Q: What does ML-r2SCAN give for RhSi/GaAs(110)?
A: The interfacial energy per unit area (γ_int) is 1.26 J m-2.

Task: estimate the ML-r2SCAN result for Sr3Y2Al2As2O14 (#2).
Answer: ε(0) 16.8

Q: What does ML-r2SCAN give for Li5ScS4 (#71)?
A: The conduction-band effective mass is 0.70 m0.

Q: What does ML-r2SCAN give for the (001) surface of CoIrBr6 (#64)?
A: The work function is 6.34 eV.

Task: estimate the ML-r2SCAN result for the (0001) surface of Mn3Sn2Ge (#191).
Answer: work function 4.62 eV

Task: estimate the ML-r2SCAN result for the (0001) surface of Ti6PdZn (#164).
Answer: r²SCAN adsorption energy of H -1.18 eV

Q: What does ML-r2SCAN give for Y2Be2TiO7 (#113)?
A: The r2SCAN-BTE orientationally averaged lattice thermal conductivity at room temperature in the isotopically pure limit is 4.9 W/(m K).

Q: What does ML-r²SCAN with HSE06's shift give for Al12Si26Se62 glass (remark: a learned potential made the glass; this method failed a lab check)?
A: The estimated E_Tauc is 2.62 eV.

Task: estimate the ML model of a dielectric-dependent hybrid + SOC result for a BiScO3/La0.5Y0.5Sc0.5In0.5O3 heterostructure, pseudomorphic on BiGaO3(001) (remark: this method failed a lab check).
Answer: conduction band step from BiScO3 to La0.5Y0.5Sc0.5In0.5O3 2.00 eV

Task: estimate the ML-r2SCAN result for the (111) surface of Os2P (Fm-3m).
Answer: work function 5.11 eV

Q: What does ML-HSE06 + SOC give for an Al0.4375Ga0.5625As0.9375Sb0.0625/AlSb0.5625As0.4375 heterostructure, pseudomorphic on GaAs(001) (remark: this method failed a lab check)?
A: The conduction band step from Al0.4375Ga0.5625As0.9375Sb0.0625 to AlAs0.4375Sb0.5625 is -0.31 eV.

Task: estimate the ML-r2SCAN result for Ni60Si29P11 glass (remark: a learned potential made the glass).
Answer: dens. 6.75 g/cc